Surrogate-model predictions

rhombohedral Bi4Se3(0001) on cubic PrB6(111)
functional: ML-estimated r²SCAN+rVV10
separation work: 0.5 J/m²

cubic Co2MnSi(111) on monoclinic La2Si2O7(001)
functional: ML-estimated r²SCAN+rVV10
remark: this method failed a lab check: work of separation
separation work: 1.4 J/m²

Fm-3m Ca(111) on P-62m Pd2Si(0001)
functional: ML-estimated r²SCAN+rVV10
separation work: 3 J/m²

tetragonal LiOH(001) on orthorhombic Ag2BaSnS4(001)
functional: ML-estimated r²SCAN+rVV10
separation work: 0.2 J/m²

cubic MgPd(110) on rhombohedral Bi2Te3(0001)
functional: ML-estimated r²SCAN+rVV10
remark: this method failed a lab check: work of separation
separation work: 0.9 J/m²

hexagonal NbN(10-10) on monoclinic CaGa4O7(100)
functional: ML-estimated r²SCAN+rVV10
remark: this method failed a lab check: work of separation
separation work: 1.6 J/m²

tetragonal Ta5Ge3(110) on fcc Pt(111)
functional: ML-estimated r²SCAN+rVV10
separation work: 5.2 J/m²

F-43m GaSb(110) on Cmcm SnSe(010)
functional: ML-estimated r²SCAN+rVV10
separation work: 0.3 J/m²

cubic ZrIr3(100) on cubic NbC(100)
functional: ML-estimated r²SCAN+rVV10
separation work: 3.8 J/m²

hexagonal WC(10-11) on tetragonal YPO4(110)
functional: ML-estimated r²SCAN+rVV10
remark: this method failed a lab check: work of separation
separation work: 1.2 J/m²

body-centered tetragonal In(110) on orthorhombic Na2PtO2(010)
functional: ML-estimated r²SCAN+rVV10
remark: this method failed a lab check: work of separation
separation work: 0.8 J/m²

TaN(10-10) (P-6m2) on cubic ScAuSn(100)
functional: ML-estimated r²SCAN+rVV10
remark: this method failed a lab check: work of separation
separation work: 1.4 J/m²